Crystal, Symmetry, Case, Method, E_surf [J/m^2]
Y5ScAs6, C2/m, (001) surface, ML-r²SCAN+rVV10, 1.43
BaTi₃Zn₃O₁₀ (barium titanium zinc oxide), No. 14, (112̄) facet, ML-r2SCAN, 0.96
Zn₃In₄₂Ni₁₀Sn₃Ir₂(001) surface, No. 65, -, ML-r2SCAN, 0.69
SrTcO3, Pm-3m, (110) surface, ML-r2SCAN, 1.58
Nb8Rh23Al, P4/mmm, (211) surface, ML-r2SCAN, 2.71
Sr₂SiSeS₆(111) surface, No. 225, -, ML-r2SCAN, 0.23
Ba3Ho4O9, R32, (10-17) surface, ML-r2SCAN, 1.07
spinel Ni₂GeO₄(100) surface, -, -, ML-r2SCAN, 1.61
Sr₃Zn₂O₅ (strontium zinc oxide), No. 68, (110) facet, ML-r2SCAN, 0.98
Ti₄NbN₂ (titanium niobium nitride), No. 166, (0001) facet, ML-r2SCAN, 2.23
Hf₃TaSb₄ (hafnium tantalum antimonide), No. 146, (011̄2) facet, ML-r2SCAN, 1.14
Ti₈In₄BN₃(101̄2) surface, No. 164, -, ML-r2SCAN, 1.73